Compound	Space group	Case	Method	Remark	Result
Li₂Ti₂InHgAu	Imma	(013) surface plane	ML-r²SCAN	-	surface energy 1.1 J/m2
Li3GaAl2O6	C2/m	at 300 K	ML-r²SCAN	-	isotopically pure lattice thermal conductivity 12 W/(m K)
KNb0.5Sb0.5O3/K0.5Ag0.5Nb0.5Sb0.5O3 on BaSnO3(001)	-	-	an ML model of a dielectric-dependent hybrid with spin–orbit coupling	this method failed a lab check	hole barrier from the first layer into the second -0.2 eV
LaScO₃/PbTiO₃ heterostructure, pseudomorphic on AgNbO₃(001)	-	-	an ML model of a dielectric-dependent hybrid with spin–orbit coupling	this method failed a lab check	hole barrier from the first layer into the second -1.0 eV
Ga₄Ge₃	P2₁/m	-	ML-r²SCAN	-	energy of formation 0.0 eV/atom
In₄Cu₇AgO₉F₉	P4/nmm	In-on-Cu antisite (In_Cu), growth conditions most conducive to defect formation	ML-r2SCAN with HSE06 band edges	further charges may be stable	formation energy with Fermi level in mid gap 1.3 eV
Ca₃(BO₃)₂	P1̄	-	ML-r²SCAN	-	hole mass 3 m_e
InSnF₃	Cmc2₁	(100) surface plane	an ML model of the study of adsorption in HSE06 (starting from r2SCAN+rVV10's structures)	-	adsorption energy of CO by HSE06 0.0 eV
MgO(100) (Fm3̄m)/Rh₂P(110) (Fm3̄m) interface	-	-	ML-r2SCAN+rVV10	this method failed a lab check	work of separation 0.9 J/m²
C₈H₈Cl₂N₂	P2₁/c	-	ML-r2SCAN+rVV10	-	mean electron mass 4 m_e
Cr2(AsO4)Br	P21/c	-	ML-r2SCAN+U and HSE06	-	electronic permittivity 3.9
Li₅SnP₃	C2/c	Ga dopant on a Sn site (Ga_Sn)	ML-r2SCAN with HSE06 band edges	further charges may be stable	transition level above valence band (0/-1) 0.1 eV